A machine-learned model estimated all of the following values to approximate the stated functional; they are not calculations or measurements. Some random noise has been added.

The surrogate r2SCAN meta-GGA data give the interface segregation energy (lowest-energy interface site minus semiconductor bulk site) for interstitial C at the plane of contact between BaGe (relaxed from COD 2311050) and Si (111) (remark: an idealized interface) as -2.1 eV.
The table lists the surrogate r²SCAN+rVV10 interfacial work of separation for LaScO3 (001) covered first with Si at an areal density of 9.7 nm^-2 and then with RuAl (110) (remark: this method failed a lab check: a work of adhesion's change between two substrates) as 2.2 J m⁻².
This section concerns a Hf–Ta defect pair (Hf_i–Ta_Cd) in zinc-blende CdTe, whose binding energy (positive if they attract) (between neutral defects) in surrogate HSE06 hybrid DFT is 1.3 eV.
Checked the surrogate r2SCAN meta-GGA segregation energy (dopant energy at the best interface site minus that inside the semiconductor) for the TiAl3/Si (001) heterointerface hosting an interstitial Na atom (remark: an idealized interface) and got -0.92 eV.
The value we adopt for the surrogate r2SCAN meta-GGA interface segregation energy (referenced to the dopant inside the semiconductor, negative if the best interface site attracts it) of the W/Ge (001) interface with Cl at an interstitial site (remark: an idealized interface) is -3.5 eV.
For Mo (110) deposited over N at 11.5 atoms per nm² on V-ended V3Si (001) (remark: this method has passed no lab check, and failed one on pairs that react), the relaxed work of separation (impurity left on the energetically preferred surface) expected from surrogate r²SCAN+rVV10 is about 3.58 J m⁻².
The short answer is that the surrogate r2SCAN meta-GGA segregation energy (minimum dopant energy over interface sites minus its energy within the semiconductor) for substitutional P on the Ge site at an interface site in the Hf3Si2/Ge (111) stack (remark: an idealized interface) is -1.82 eV.
Here the work of separation (relaxed, with the impurity staying on whichever surface gives the lower energy) for the Ta (110)/tetragonal zirconia-type HfO2 (101) interface after the addition of F at a dose of 1.3e15 cm^-2 (remark: this method failed a lab check: a work of adhesion's change between two substrates) is given by surrogate r²SCAN+rVV10 as about 0.8 J m⁻².
Question: For the Au (001)/TaN-ended Ta2N (10-11) stack with S at a coverage of 0.18 ML between the layers (remark: this method has passed no lab check, and failed one on pairs that react), what is the work of adhesion (energy per area to part the interface into relaxed surfaces, leaving the impurity where the energy is lower) in surrogate r²SCAN+rVV10? Answer: 1.5 J m⁻².
